Surrogate-model predictions for materials that may not exist:

When orthorhombic ThSi2 (thorium disilicide) (space group Cmmm) is calculated with ML-r²SCAN+rVV10, the incompressibility is 108 GPa. When cubic Fr2AlF6 (space group Fm-3m) is calculated with ML-DFT-r2SCAN, the incompressibility is 20.2 GPa. We ran ML-DFT-r2SCAN on tetragonal MnNi4Sc (space group P422) and found that its incompressibility is 159 GPa. When NaInGeO4 (space group Pnn2) is calculated with ML-r²SCAN+rVV10, the incompressibility is 102 GPa.